README: all listed values are machine-learned estimates of what the stated method would give and should not be cited as calculations or measurements. Some random noise has been added.

The short answer is that the surrogate r2SCAN interfacial work of separation for X2 oxyorthosilicate-type Y2SiO5(-111) covered first with C at an areal density of 10.6 nm^-2 and then with Pd(001) (remark: not checked against measurements) is 0.6 J/m².
For zircon-type YVO4(100) coated with Au(111), with O at a coverage of 0.83 ML at the boundary (remark: this method failed a lab check: a work of adhesion's change between two substrates), the work of separation (relaxed separated slabs minus the joined interface, per unit area, with the impurity on its preferred side) at the surrogate r2SCAN+rVV10 level of theory is 0.6 J/m2.
Within the surrogate r2SCAN approximation, the separation energy per unit area (after relaxation, impurity kept on the side that minimizes the energy) for wurtzite-type ZnO(11-20) covered first with 0.69 ML of S and then with Pt(111) (remark: not checked against measurements) takes the value 0.1 J/m².
Applied to a film of CuAu(101) on rhombohedral oxyfluoride-type YOF(0001) with 0.61 ML of H at the interface (remark: this method failed a lab check: a work of adhesion's change between two substrates), surrogate r2SCAN+rVV10 gives the work of adhesion (energy per area to part the interface into relaxed surfaces, leaving the impurity where the energy is lower) as 0.4 J/m².
For the Cu(111)/WSi2(001) (molybdenum disilicide structure) interface after the addition of 8.5e14 atoms/cm² of Si (remark: not checked against measurements), the work of separation expected from surrogate r2SCAN is about 1.9 J/m2.
When ZrO2(001) (tetragonal zirconia structure) coated with Ag(111), with 7.7 atoms of Al per square nanometre at the boundary (remark: this method failed a lab check: a work of adhesion's change between two substrates) is treated with surrogate r2SCAN+rVV10, the relaxed separation energy per unit area is 1.2 J/m².
Surrogate r2SCAN puts the relaxed work of adhesion for Pb(001) on N-ended antiperovskite-type Ti3AlN(001) with 11.1 atoms/nm² of C where the two meet (remark: not checked against measurements) at about 0.7 J/m².
The short answer is that the surrogate r2SCAN+rVV10 interfacial work of separation for the Nb(110)/rock salt-type HfN(110) stack with 11.0 atoms/nm² of Zr between the layers (remark: this method has passed no lab check, and failed one on pairs that react) is about 3.1 J/m².
Within surrogate r2SCAN, the relaxed adhesion energy (work per area to split the interface, minimized over which surface keeps the impurity) for Cr(110) on baddeleyite-type HfO2(-111) with F at a coverage of 1/3 ML between them (remark: not checked against measurements) comes to 1.0 J/m².
Modelling MgF2(110) (rutile structure) coated with In(101), with S at 0.45 monolayer coverage at the boundary (remark: not checked against measurements) with surrogate r2SCAN, one finds that the relaxed adhesion energy (work per area to split the interface, minimized over which surface keeps the impurity) is 0.2 J/m².
With exchange and correlation described by surrogate r2SCAN+rVV10, the relaxed film-substrate work of separation for the interface between Ta(110) and rock salt-type NaCl(001) containing an amount of S equivalent to 0.80 ML (remark: this method failed a lab check: a work of adhesion's change between two substrates) is 0.4 J/m².
The surrogate r2SCAN relaxed separation work (lower of the values for leaving the impurity on the film or on the substrate) for Cr(110)/Pb-ended tetragonal perovskite-type PbTiO3(100) with 10.2 H atoms per square nanometre between film and substrate (remark: not checked against measurements) is 0.27 J/m2.
Estimated relaxed interfacial work of separation for Ag(111) on Ti-ended Ti5Si3(0001) (Mn5Si3 structure) with a sheet density of 6.3e14 N atoms per cm² trapped beneath the film (remark: not checked against measurements) (surrogate r2SCAN): about 0.4 J/m².
The surrogate r2SCAN number for the relaxed work of separation of Mg(0001) bonded to MoB2(10-14) (rhombohedral MoB2 structure) with a sheet density of 3.4e14 N atoms per cm² in between (remark: not checked against measurements) is 2.12 J/m2.
Note on the Cu(111)/Zr-ended aluminium diboride-type ZrB2(0001) interface after the addition of 1.2e15 atoms/cm² of F (remark: this method has passed no lab check, and failed one on pairs that react): film-substrate work of separation (including relaxation, with the impurity remaining on the surface where it is more stable) with surrogate r2SCAN+rVV10 is 0.5 J/m².
Going by surrogate r2SCAN, the impurity-modified work of separation for In(101) on La-ended La2SiO5(010) (X1 oxyorthosilicate structure) with 11.3 atoms/nm² of N trapped beneath the film (remark: not checked against measurements) should be 0.0 J/m2.
As for rock salt-type NaCl(110) coated with Pb(111), with Cl at a dose of 9.1e14 cm^-2 at the boundary (remark: not checked against measurements), the relaxed work of separation (cost per unit area of detaching the film, with the impurity on the more favourable face) with surrogate r2SCAN comes out at about 0.2 J/m².
What does surrogate r2SCAN+rVV10 give for the relaxed separation energy per unit area of the Mo(110)/β-YF3-type YF3(010) junction incorporating 1.1e15 Ti atoms per square centimetre (remark: this method failed a lab check: a work of adhesion's change between two substrates)? 1.4 J/m².
